These calculated values have been blurred a little, so none is exact.

Next is Ru_i migration in zirconium(IV) oxide (P2_1/c, monoclinic, net charge +4, unpaired electrons: 2), where approximate r²SCAN puts the upper bound on the 3D migration barrier at 3.13 eV.
Using approximate r²SCAN, we find that the upper-bound estimate of the (2 0 -1) in-plane migration energy barrier for Pt_i migration in aluminum(III) oxide (C2/m, θ-phase, doubly positive) is about 2.78 eV.
What does approximate r²SCAN give for the upper bound on the 3D migration barrier of the S–vacancy pair moving on the O sublattice in zirconium(IV) oxide (P2_1/c, monoclinic, doubly positive)? 2.63 eV.
In approximate r²SCAN, the upper bound on the 3D migration barrier associated with Co_i migration in carborundum (P6_3mc, 4H, singly positive, unpaired electrons: 2) is 2.55 eV.
What does approximate r²SCAN give for the upper bound on the 3D migration barrier of the Cr–vacancy pair moving on the Ta sublattice in tantalum(III) nitride (P-6m2, WC-type)? about 4.16 eV.
Entry for P_i migration in ordered Hf0.5Zr0.5O2 (Pc, ordered ferroelectric, net charge +5) (remark: r2SCAN's barrier changed by -0.33 eV from the smaller supercell to the larger, so it may not be converged in the cell's size): approximate r²SCAN upper-bound estimate of the (0 1 0) in-plane migration energy barrier = 1.61 eV.
Going by approximate r²SCAN, the upper bound on the 3D migration barrier for Ag_i migration in silicon(IV) oxide (P3_221, α-quartz, net charge 0, unpaired electrons: 1) (remark: The lowest form's or the saddle's largest moves, in the smaller cell and then in HSE06, add up to over 0.8 Å, so HSE06's value is less sure) should be 0.87 eV.
Approximate r²SCAN predicts the upper bound on the 3D migration barrier for W migration by the interstitial mechanism in Ga2O3 (C2/m, β-phase, charge +6) (remark: r2SCAN's barrier changed by +0.30 eV from the smaller supercell to the larger, so it may not be converged in the cell's size; The r2SCAN search in 90 sites also met a path whose top is at only about 1.7 eV) to be about 4.5 eV.
When Si_i migration in germanium(IV) oxide (P3_121, α-quartz, net charge +4) (remark: The lowest form's or the saddle's largest moves, in the smaller cell and then in HSE06, add up to over 0.8 Å, so HSE06's value is less sure) is treated with approximate r²SCAN, the upper bound on the 3D migration barrier is about 2.04 eV.
Result for the Au–vacancy pair moving on the Ti sublattice in titanium (P6_3/mmc, hcp), approximate r²SCAN level, upper bound on the 3D migration barrier: about 1.36 eV.
Approximate r²SCAN puts the upper bound on the 3D migration barrier for F migration by the interstitial mechanism in Al2O3 (C2/m, θ-phase, charge -1) at 2.34 eV.
Within the approximate r²SCAN approximation, the upper bound on the 3D migration barrier for H_i migration in aluminum(III) oxide (C2/m, θ-phase, singly positive) takes the value 1.3 eV.
The approximate r²SCAN functional places the upper bound on the 3D migration barrier for As_i migration in hafnium(IV) silicate (I4_1/amd, zircon-type, singly negative) at about 2.17 eV.
